# Machine-learning estimates for real and hypothetical materials

We ran ML-PBE0 on Cs₃TaO₄ (P6₃mc, no. 186) (remark: without LO-TO splitting) and found that its highest Γ-point phonon frequency is 850 cm⁻¹. When Pd₂OCl₂ (I4₁/amd, no. 141) is calculated with ML-r²SCAN (remark: without LO-TO splitting), the highest Γ-point phonon frequency is 620 cm⁻¹. When SrCa₂GeSe₂S₂ (Cm, no. 8) is calculated with ML-r2SCAN+rVV10 (remark: without LO-TO splitting), the highest Γ-point phonon frequency is 283 cm⁻¹. We ran ML-r2SCAN+U on SnS₂O₅ (Pbcn, no. 60) (remark: without LO-TO splitting) and found that its highest Γ-point phonon frequency is 1138 cm⁻¹. When Ag2CdSnSe3S (Cm) is calculated with ML-r2SCAN+rVV10 (remark: without LO-TO splitting), the highest Γ-point phonon frequency is 319 cm⁻¹. We ran ML-r²SCAN on MnCu₁₀Ni₅Bi₂ (P4/mmm, no. 123) (remark: without LO-TO splitting) and found that its highest Γ-point phonon frequency is 272 cm⁻¹. When CsC₉ (P6₃/mmc, no. 194) is calculated with ML-r²SCAN (remark: without LO-TO splitting), the highest Γ-point phonon frequency is 1422 cm⁻¹. When Bi₃Se₄Br (C2/m, no. 12) is calculated with ML-r²SCAN (remark: without LO-TO splitting), the highest Γ-point phonon frequency is 185 cm⁻¹. We ran ML-r2SCAN+U on CaSr(VO4)(OH) (P212121) (remark: without LO-TO splitting) and found that its highest Γ-point phonon frequency is 3368 cm⁻¹. When Ba₂SrRuO₆ (I4/m, no. 87) is calculated with ML-r²SCAN (remark: without LO-TO splitting), the highest Γ-point phonon frequency is 740 cm⁻¹. We ran ML-r²SCAN on BaHg₂S₃ (Immm, no. 71) (remark: without LO-TO splitting) and found that its highest Γ-point phonon frequency is 307 cm⁻¹. We ran ML-r²SCAN on Ga₂GeO₅ (Pnma, no. 62) (remark: without LO-TO splitting) and found that its highest Γ-point phonon frequency is 941 cm⁻¹. We ran ML-r²SCAN on La₄GdO₇ (R3̄m, no. 166) (remark: without LO-TO splitting) and found that its highest Γ-point phonon frequency is 487 cm⁻¹. When K2NpHfO6 (Fm-3m) is calculated with ML-r²SCAN (remark: without LO-TO splitting), the highest Γ-point phonon frequency is 793 cm⁻¹. When RaFeSi₄O₁₀ (P2₁2₁2, no. 18) is calculated with ML-r2SCAN+U (remark: without LO-TO splitting), the highest Γ-point phonon frequency is 1187 cm⁻¹. When CoTaO4 (I41/a) is calculated with ML-r²SCAN (remark: without LO-TO splitting), the highest Γ-point phonon frequency is 821 cm⁻¹.